Machine-learning estimates, not calculations

{"compound": "monoclinic ZrO2", "system": "Ta_Zr-Ta_Zr complex", "method": "surrogate HSE06", "binding energy (positive if they attract) (Ta_Zr(+1) + Ta_Zr(+1) → Ta_Zr–Ta_Zr(+2)) [eV]": -0.11}
{"compound": "rock-salt ZrN", "system": "Li_Zr–V_Zr complex", "method": "ML-estimated r2SCAN", "rate-limiting migration barrier [eV]": 3}
{"compound": "bixbyite In2O3", "system": "Be-on-In substitution in the first coordination shell of the Ga-on-In substitution", "method": "ML-HSE06", "binding energy when E_F lies at mid-gap [eV]": -0.01}
{"compound": "zinc-blende ZnTe", "system": "Ti substituting Zn and migrating via a Zn vacancy in the 0 charge state", "method": "estimated r2SCAN", "rate-limiting migration barrier [eV]": 1.42}
{"compound": "Si", "space_group": "Fd-3m", "system": "Lu migration by the interstitial mechanism, diamond-cubic, charge +1", "method": "ML-predicted r2SCAN", "migration barrier [eV]": 1.74}
{"compound": "SiC", "system": "interstitial Ni with charge +1, 3C", "method": "surrogate r2SCAN", "energy barrier for diffusion (excluding formation) [eV]": 1.85}
{"compound": "orthorhombic Si2N2O", "system": "W on Si's site next to a vacancy of Si", "method": "ML-predicted HSE06", "binding energy (positive if they attract) (between neutral defects) [eV]": 3.74}
{"compound": "θ-Al2O3", "system": "first-neighbour pair formed by Nb substituting for Al and the C_O substitutional defect", "method": "surrogate HSE06", "remark": "shallow levels aren't counted", "+2/+1 charge-state transition energy above the VBM [eV]": 2}
{"compound": "cubic BN", "system": "Ge_B-V_N pair", "method": "ML-estimated HSE06", "energy lowering upon pairing, Ge_B(+1) + v_N(+1) → Ge_B–v_N(+2) [eV]": 1.26}
{"compound": "β-Ga2O3", "system": "first-neighbour pair formed by one C atom in place of a host O atom and one Ni atom in an interstitial position", "method": "estimated HSE06", "pair binding energy (C_O(-2) + Ni_i(0) → C_O–Ni_i(-2)) [eV]": 0.96}
{"compound": "β-Si3N4", "system": "+1 state of Pt atom at an interstitial site", "method": "ML-predicted r2SCAN", "kinetic barrier to long-range diffusion [eV]": 0.52}
{"compound": "wurtzite GaN", "system": "nearest-neighbour configuration of F on the N sublattice and I at a site normally held by N", "method": "ML-estimated HSE06", "remark": "shallow levels aren't counted", "transition level below conduction band (+4/+2) [eV]": 1.66}
{"compound": "baddeleyite-type HfO2", "system": "Ag on Hf's site next to La on Hf's site", "method": "ML-predicted HSE06", "remark": "shallow levels aren't counted", "E(+1/0) − E_VBM [eV]": 0.39}
{"compound": "hafnon, HfSiO4", "system": "nearest-neighbor pair of Ti at a Hf site and a Sr atom occupying a Hf site", "method": "ML-HSE06", "neutral binding energy [eV]": 0.49}
{"compound": "Hf0.5Zr0.5O2 in hafnia's polar orthorhombic form, with Hf and Zr in alternate (001) planes", "system": "Ca at a site normally held by Zr paired with I occupying one O site at nearest-neighbour distance", "method": "ML-HSE06", "binding energy (positive if they attract) (Ca_Zr(0) + I_O(+3) → Ca_Zr–I_O(+3)) [eV]": 1.75}
{"compound": "quartz-type GeO2", "system": "tantalum at a germanium site paired with a fluorine interstitial", "method": "estimated HSE06", "complex binding energy for total charge 0 [eV]": 1.38}